# Learned estimates of DFT results for materials that may not exist (not first-principles results)

Q: What does ML-r2SCAN+U give for a neutral O vacancy in SrCr2SnO6 (R3) (O-rich)?
A: The Δμ_tot is 0.01 Bohr magnetons.

Task: estimate the ML-r2SCAN shifted to the HSE06 gap result for HgMnS2 (R3m, rhombohedral).
Answer: refractive index perpendicular to the c axis at 589 nm 3.30